Estimates, from a fitted model

For each compound: ML-estimated highest optical phonon frequency [cm⁻¹]; ML-estimated thermal conductivity [W/(m K)]; ML-estimated point of fusion [K]; ML-estimated volume modulus [GPa]; ML-estimated mean atomic volume [Å³]
AgAl(NH2)4 3279 1.7 580 29 9.58
Ga<sub>1.94</sub>Ti<sub>0.06</sub>O<sub>3</sub> 780 8 1900 190 10.52
SmTi<sub>2</sub>O<sub>4</sub> 642 3.0 2200 160 11.86
LaHg2TaN4 778 2.8 1500 110 16.09
Li<sub>0.98</sub>Cu<sub>0.02</sub>In 311 24 840 38 19.45
Si<sub>0.76</sub>W<sub>1.24</sub>Se<sub>4</sub> 493 6.1 1300 38 22.6
Ga<sub>2</sub>Mn<sub>3</sub>H<sub>26</sub>N<sub>10</sub>O<sub>8</sub> 2883 2.3 630 35 8.70